Surrogate-model predictions

estimated HSE06 run on polar orthorhombic HfO2, copper interstitial beside titanium at a hafnium site finished: binding energy (positive if they attract) (Ti_Hf(-2) + Cu_i(-1) → Ti_Hf–Cu_i(-3)) = 0.23 eV
surrogate HSE06 run on corundum (Al2O3), H_i defect adjacent to an interstitial Li atom finished: energy released by the reaction H_i(-1) + Li_i(+1) → H_i–Li_i(0) = 1.07 eV
ML-HSE06 run on rutile GeO2, In atom occupying a Ge site next to interstitial Co finished: neutral-state association energy = 4 eV
ML-predicted HSE06 run on w-AlN, nearest-neighbour configuration of the Ta-on-Al substitution and one H atom in an interstitial position finished: charge-conserving binding energy for Ta_Al(0) + H_i(-1) → Ta_Al–H_i(-1) = 0.84 eV
estimated HSE06 run on wurtzite ZnO, Ga on Zn's site next to interstitial Zn finished: binding energy (positive if they attract) (Ga_Zn(+1) + Zn_i(+2) → Ga_Zn–Zn_i(+3)) = -1.06 eV
ML-predicted HSE06 run on zinc-blende ZnSe, 1NN complex of interstitial Mn with Sr occupying one Zn site finished: binding energy of the pair in charge state 0 = 0.14 eV
ML-HSE06 run on m-ZrO2, In_Zr-F_i pair finished: energy released by the reaction In_Zr(0) + F_i(0) → In_Zr–F_i(0) = 1.46 eV
estimated HSE06 run on diamond-cubic Ge (Fd-3m), Sn on the Ge sublattice next to the Hf_Ge substitutional defect finished: binding energy (positive if they attract) (Hf_Ge(0) + Sn_Ge(0) → Hf_Ge–Sn_Ge(0)) = 0 eV
surrogate HSE06 run on wurtzite GaN (P63mc), complex of hafnium at a gallium site and a P_Ga substitution finished: binding energy (positive if they attract) (Hf_Ga(+1) + P_Ga(0) → Hf_Ga–P_Ga(+1)) = 0.61 eV
surrogate HSE06 run on C (Fd-3m), O_C-Sr_C pair finished: binding energy (positive if they attract) (O_C(+1) + Sr_C(+1) → O_C–Sr_C(+2)) = 4.53 eV
ML-HSE06 run on zinc-blende InP, S on P's site next to interstitial Cu finished: binding energy of the neutral pair = -0.28 eV
ML-HSE06 run on cubic BN, La_B substitution next to P in place of one B atom finished: defect-pair binding energy for La_B(0) + P_B(0) → La_B–P_B(0) = 0.69 eV
surrogate HSE06 run on 4H-SiC (P63mc), Ga_C-In_C pair finished: binding energy (positive if they attract) (between neutral defects) = 1 eV
ML-HSE06 run on tetragonal SrTiO3 (I4/mcm), Be on Ti's site next to interstitial Cu finished: binding energy with the Fermi level at the conduction band's bottom = 0.61 eV
surrogate HSE06 run on β-Si3N4, Ge on Si's site next to P on Si's site finished: complex binding energy, Ge_Si(-2) + P_Si(-3) → Ge_Si–P_Si(-5) = -1.52 eV
ML-HSE06 run on wurtzite BeO (P63mc), V_Be vacancy beside substitutional Cl on the O sublattice finished: binding energy when E_F lies at mid-gap = 3.25 eV